| Crystal | Space group | System | Theory | Defect formation energy [eV] |
|---|---|---|---|---|
| tetragonal Ti5Rh4Au | P4/mmm, tetragonal | neutral point defect V_Au, in the gold-rich limit | ML-r2SCAN meta-GGA | 1.65 |
| orthorhombic AgAuIn | Pnma, orthorhombic | neutral point defect V_In, in the indium-rich limit | ML-r2SCAN meta-GGA | 0.83 |
| Pd3Pt | Pm-3m | neutral Pd vacancy, Pd-rich | ML-r2SCAN meta-GGA | 1.08 |
| Sr3TiNb4O15 | Pc | neutral O vacancy, O-rich | ML-r2SCAN meta-GGA | 4.97 |
| orthorhombic AlSi9Ir7Pd2 | Pnma, orthorhombic | neutral point defect V_Al, in the aluminum-rich limit | ML-r2SCAN meta-GGA | 2.27 |
| tetragonal CaSnAs2 | P-4m2, tetragonal | neutral point defect V_Ca, in the calcium-rich limit | ML-r2SCAN+rVV10 | 3.82 |
| tetragonal YZr4C4 | I4/m, tetragonal | neutral point defect V_C, in the carbon-rich limit | ML-r2SCAN meta-GGA | 1.90 |
| monoclinic Pu(HAsO3)2 | C2/m, monoclinic | neutral point defect V_As, in the arsenic-rich limit | ML-r2SCAN+rVV10 | 4.02 |
| tetragonal Ca(O2)2 | I4/mcm, tetragonal | neutral point defect V_Ca, in the calcium-rich limit | ML-r2SCAN+U | 7.88 |
| trigonal Zr2S | P-3m1, trigonal | neutral point defect V_S, in the sulfur-rich limit | ML-r2SCAN meta-GGA | 4.55 |
| hexagonal YNb7O19 | P-6c2, hexagonal | neutral point defect V_Nb, in the niobium-rich limit | ML-r2SCAN meta-GGA | 13.66 |
| orthorhombic Hf4Zr2VN3 | Pbam, orthorhombic | neutral point defect v_Hf, in the hafnium-rich limit | ML-r2SCAN meta-GGA | 3.39 |
| orthorhombic Sc2SSe2 | Immm, orthorhombic | neutral point defect V_S, in the sulfur-rich limit | ML-r2SCAN+rVV10 | 4.39 |
| Ba2ZnSe3 | Pnma | neutral Se vacancy, Se-rich | ML-r2SCAN meta-GGA | 3.54 |
| rhombohedral Th8GeO3Se3 | R-3m, rhombohedral | neutral point defect V_O, in the oxygen-rich limit | ML-r2SCAN+rVV10 | 5.98 |
| orthorhombic Zr5SiN4 | Cmcm, orthorhombic | neutral point defect V_N, in the nitrogen-rich limit | ML-r2SCAN meta-GGA | 3.04 |